Neural-network predictions for materials that may not exist

AgAlSe2(101) (I-42d) on Al2O3(01-12) (R-3c) | ML-r²SCAN+rVV10 with HSE06 band edges | valence offset (film less substrate): 3.29 eV
HfO2(100) (P42/nmc) on RbYS2(10-11) (R-3m) | ML-r²SCAN+rVV10 with HSE06 band edges | valence offset (film less substrate): -1.42 eV
I41/amd In2S3(001) on I-42d CuInSe2(110), fit 2 | ML-r²SCAN+rVV10 with HSE06 band edges | valence offset (film less substrate): -1.22 eV
P-3m1 MgCl2(0001) on Cmcm Ta3N5(001) | ML-r²SCAN+rVV10 with HSE06 band edges | valence offset (film less substrate): -4.29 eV
F-43m BN(110) on Pnma CaSnO3(010) | ML-r²SCAN+rVV10 with HSE06 band edges | valence offset (film less substrate): 1.14 eV
AlP(110) (F-43m) on Bi2OS2(001) (P4/nmm) | ML-r²SCAN+rVV10 with HSE06 band edges | valence offset (film less substrate): 0.01 eV
Ag2BaSnSe4(100) (I222) on CuAlS2(110) (I-42d) | ML-r²SCAN+rVV10 with HSE06 band edges | valence offset (film less substrate): 1.05 eV
P43212 SiO2(100) on P-4m2 Ga2AsP(112) [zincblende (110)] | ML-r²SCAN+rVV10 with HSE06 band edges | valence offset (film less substrate): -3.28 eV